Surrogate-model predictions for real and hypothetical materials (not calculations):

1. Be2 Bi1 O1 Si2 (space group P63mc, No. 186): ML-r2SCAN+rVV10 shear modulus G 43.1 GPa
2. Ba1 Na1 O6 Pd1 Ta1 (space group R3m, No. 160): ML-r2SCAN+rVV10 shear modulus G 89 GPa
3. Ca1 Cr1 O6 Se1 (space group C2, No. 5): ML-DFT (r2SCAN) shear modulus G 58 GPa
4. Ga6Cu2Si6Ir (space group P63/mmc): ML-DFT (r2SCAN) shear modulus G 45.4 GPa
5. Au6 Ba1 Tm1 (space group I4/mmm, No. 139): ML-DFT (r2SCAN) shear modulus G 20.9 GPa
6. B4 Hf1 Ir6 (space group P6/mmm, No. 191): ML-DFT (r2SCAN) shear modulus G 122 GPa
7. In12Sb4Te3Pd7 (space group Cmcm): ML-r2SCAN+rVV10 shear modulus G 26.1 GPa
8. Fe1 Ni2 Sb3 Y3 (space group C222, No. 21): ML-DFT (r2SCAN) shear modulus G 55 GPa
9. Li4HgAs2 (space group R-3m): ML-DFT (r2SCAN) shear modulus G 18.5 GPa
10. ThIr2 (space group Cmmm): ML-DFT-PBEsol shear modulus G 62 GPa
11. Ge3 In2 Sb5 Sn1 (space group P-62m, No. 189): ML-r2SCAN+rVV10 shear modulus G 21.3 GPa
12. C24H24B2O6 (space group C2, No. 5): ML-DFT (r2SCAN) shear modulus G 5.3 GPa
13. Zr6SnSi2 (space group P4/ncc): ML-DFT (r2SCAN) shear modulus G 71 GPa
14. Ba1 O2 Rb2 (space group P-3m1, No. 164): ML-DFT (r2SCAN) shear modulus G 12.2 GPa
15. ordered Ga0.25Al0.75P (space group P-43m, No. 215): ML-r2SCAN+rVV10 shear modulus G 53 GPa
16. Ba6 Mg2 O12 Ti1 (space group Ccc2, No. 37): ML-DFT (r2SCAN) shear modulus G 37.2 GPa
17. TaS (space group P63/m): ML-r2SCAN+D4 shear modulus G 66 GPa
18. As1 C2 Sb1 Zr4 (space group P-6m2, No. 187): ML-DFT (r2SCAN) shear modulus G 80 GPa
19. Cl6 Mg2 Mn1 (space group P42/mnm, No. 136): ML-r2SCAN+U+rVV10 shear modulus G 21.3 GPa
20. At1 Cu3 Nb1 Po4 Rb1 (space group P-43m, No. 215): ML-r2SCAN+rVV10 shear modulus G 11.6 GPa
21. ordered TiNbAl0.8In1.2 (space group R3m, No. 160): ML-DFT (r2SCAN) shear modulus G 63 GPa
22. Sr5Al9Ga6N5 (space group I4/mcm): ML-DFT-PBEsol shear modulus G 54 GPa
23. LiMgU2Mo2 (space group Pmmn): ML-DFT (r2SCAN) shear modulus G 42.5 GPa
24. Ba1 F6 Mn1 (space group R-3m, No. 166): ML-DFT (r2SCAN) shear modulus G 26.7 GPa
25. Ca9 Pb4 Yb3 (space group Cmm2, No. 35): ML-DFT (r2SCAN) shear modulus G 20.4 GPa
26. Mn5 O6 Ta1 (space group P-1, No. 2): ML-r2SCAN+U shear modulus G 49 GPa
27. B1 Cu1 Ir6 Rh2 Sc1 (space group I4mm, No. 107): ML-DFT (r2SCAN) shear modulus G 137 GPa
28. Mn1 Pt1 Ru2 (space group Fm-3m, No. 225): ML-DFT (r2SCAN) shear modulus G 134 GPa
29. Fe1 Li13 Mg3 N2 Sb10 Zn7 (space group P2/c, No. 13): ML-DFT (r2SCAN) shear modulus G 31.8 GPa
30. C12H12CdCl10O2 (space group P21/c): ML-r2SCAN+rVV10 shear modulus G 5.4 GPa
31. BeIn3SiAs4P (space group C222): ML-DFT (r2SCAN) shear modulus G 39.0 GPa
32. C15H14N2O (space group P-1, No. 2): ML-r2SCAN+rVV10 shear modulus G 5.5 GPa